Surrogate-model predictions

We ran surrogate r2SCAN+rVV10 on WS2(0001) covered by FeNi3(111) (remark: this method failed a lab check: work of separation) and found that its ideal work of separation (W_sep) is 1.2 J/m2.
We ran surrogate r2SCAN+rVV10 on Zn(10-10) covered by VP(10-10) and found that its ideal work of separation (W_sep) is 1.7 J/m2.
When Ho(0001) covered by Mo3Si(111) is calculated with surrogate r2SCAN+rVV10, the ideal work of separation (W_sep) is 3.8 J/m2.
When SrBiO3(010) covered by Nb3Se4(10-10) is calculated with surrogate r2SCAN+rVV10 (remark: this method failed a lab check: work of separation), the ideal work of separation (W_sep) is 2.4 J/m2.
We ran surrogate r2SCAN+rVV10 on Ta2B(211) covered by Ta2Ni(110) and found that its ideal work of separation (W_sep) is 5.4 J/m2.
We ran surrogate r2SCAN+rVV10 on Ba4Sb2O(001) covered by triclinic HfZrO4(001) [baddeleyite (001)] and found that its ideal work of separation (W_sep) is 1 J/m2.
When Ba3As14(010) covered by tetragonal BaTiO3(110) is calculated with surrogate r2SCAN+rVV10, the ideal work of separation (W_sep) is 0.7 J/m2.
We ran surrogate r2SCAN+rVV10 on Sr2B2O5(001) covered by BP(110) and found that its ideal work of separation (W_sep) is 0.5 J/m2.